Surrogate-model predictions

Formula	Theory	Remark	Work of separation [J/m²]
ZrRu (111) (Pm-3m)/TbAs (100) (Fm-3m) interface	estimated r2SCAN+rVV10	-	2.74
BaPdS2 (010) (Cmcm)/WSe2 (0001) (P6_3/mmc) interface	estimated r2SCAN+rVV10	-	0.41
ScAlO3 (001) (Pnma)/RbLaS2 (0001) (R-3m) interface	estimated r2SCAN+rVV10	-	0.23
CuAu(101) on NbN(001) (rock salt structure)	estimated r2SCAN+rVV10	this method has passed no lab check, and failed one on pairs that react	1.83